Estimated by a model fitted to DFT

1. P4₂/mnm MgH₂ (110) covered by P6₃mc ZnS (10-10) [4H polytype]: ML-predicted r2SCAN+rVV10 work of separation 0.59 J/m²
2. Fd-3m LaNi₂ (110) covered by P6₃/mmc V₂AlC (10-10): ML-predicted r2SCAN+rVV10 work of separation 2.62 J/m²
3. P6/mmm SrPd₅ (10-10) covered by Pm-3m RuAl (100): ML-predicted r2SCAN+rVV10 work of separation 4.17 J/m²
4. P63/mmc Mg(10-10) on Cmmm BiTi8O7(010): ML-predicted r2SCAN+rVV10 work of separation 1.17 J/m²
5. Pmn2₁ Te₂SO₇ (010) covered by P6₃/mmc BaAgP (10-10): ML-predicted r2SCAN+rVV10 work of separation 0.76 J/m²
6. Fm-3m NbC (100) covered by I4/mcm Hf₂Ge (101): ML-predicted r2SCAN+rVV10 work of separation 2.78 J/m²
7. P-4m2 Ga₂AsP (112) [zincblende (110)] covered by Pm-3m YMg (110): ML-predicted r2SCAN+rVV10 (remark: this method failed a lab check: work of separation) work of separation 2.36 J/m²
8. Fm-3m KBr (100) covered by Pm-3m YPt₃ (100): ML-predicted r2SCAN+rVV10 (remark: this method failed a lab check: work of separation) work of separation 0.58 J/m²
9. Cmcm Pd3S(111) on P-3m1 MgI2(0001): ML-predicted r2SCAN+rVV10 (remark: this method failed a lab check: work of separation) work of separation 0.49 J/m²
10. Pm-3m HfRu (110) covered by P6₃/mmc Pm (0001): ML-predicted r2SCAN+rVV10 work of separation 3.18 J/m²
11. Pmc2₁ AlGaN₂ (010) [wurtzite (10-10)] covered by P6₃/mmc Er (0001): ML-predicted r2SCAN+rVV10 (remark: this method failed a lab check: work of separation) work of separation 3.33 J/m²
12. orthorhombic perovskite-structured YAlO₃ (010) covered by Ti (0001): ML-predicted r2SCAN+rVV10 (remark: this method failed a lab check: a work of adhesion's change between two substrates) work of separation 3.45 J/m²
13. I4/mmm VNi3(112) on Cmcm CsCuO(110): ML-predicted r2SCAN+rVV10 (remark: this method failed a lab check: work of separation) work of separation 0.63 J/m²
14. P-3m1 Ac₂O₃ (0001) covered by R-3m SrCN₂ (01-12): ML-predicted r2SCAN+rVV10 work of separation 0.97 J/m²
15. scheelite-structured CaMoO₄ (001) covered by CuAu (101): ML-predicted r2SCAN+rVV10 (remark: this method failed a lab check: a work of adhesion's change between two substrates) work of separation 0.52 J/m²
16. Pnma CaZrO₃ (010) covered by Ibam SiSe₂ (110): ML-predicted r2SCAN+rVV10 work of separation 0.42 J/m²
17. R-3m KYS₂ (10-14) covered by R-3m Bi (0001): ML-predicted r2SCAN+rVV10 (remark: this method failed a lab check: work of separation) work of separation 0.34 J/m²
18. Fm-3m PtIn2(110) on I4/mmm In(101): ML-predicted r2SCAN+rVV10 work of separation 1.44 J/m²
19. P6₃/mmc Dy (0001) covered by Pm-3m NbIr₃ (111): ML-predicted r2SCAN+rVV10 work of separation 4.24 J/m²
20. I222 Ag2BaSnSe4(001) on Fm-3m Cs2PtCl6(100): ML-predicted r2SCAN+rVV10 work of separation 0.28 J/m²
21. P4/nmm HfSiS (001) covered by Im-3m Nb (110): ML-predicted r2SCAN+rVV10 work of separation 2.28 J/m²
22. Pbcn Mo₂C (111) covered by P4/mbm Mo₃B₂ (100): ML-predicted r2SCAN+rVV10 work of separation 5.18 J/m²
23. Fm-3m Ag (111) covered by P6₃/mmc Co (10-11): ML-predicted r2SCAN+rVV10 work of separation 2.61 J/m²
24. P4/nmm BiOF (001) covered by R-3m Ti₈C₅ (01-12): ML-predicted r2SCAN+rVV10 (remark: this method failed a lab check: work of separation) work of separation 2.08 J/m²
25. P6/mmm NbAu2(10-10) on Fm-3m NbC(100): ML-predicted r2SCAN+rVV10 work of separation 3.5 J/m²
26. Im-3m W (110) covered by R32 Ni₃Se₂ (10-11): ML-predicted r2SCAN+rVV10 work of separation 2.78 J/m²
27. C (001) (diamond type) covered by Cd (0001): ML-predicted r2SCAN+rVV10 (remark: this method failed its lab check) work of separation 1.28 J/m²
28. Fd-3m LaNi2(110) on Pmmn RuB2(100): ML-predicted r2SCAN+rVV10 work of separation 3.85 J/m²
29. R-3m PtCoO₂ (01-12) covered by C2/m Ni₃Sn₄ (100): ML-predicted r2SCAN+rVV10 work of separation 2.12 J/m²
30. C2/m As₂Te₃ (100) covered by Fm-3m Pd (110): ML-predicted r2SCAN+rVV10 (remark: this method failed a lab check: work of separation) work of separation 2.41 J/m²
31. R32 Ni₃Se₂ (01-12) covered by Pbcn FeAl₃Si₂ (001): ML-predicted r2SCAN+rVV10 work of separation 2.18 J/m²
32. Fd-3m Ge (110) covered by Pm-3m BaSnO₃ (100): ML-predicted r2SCAN+rVV10 work of separation 1.3 J/m²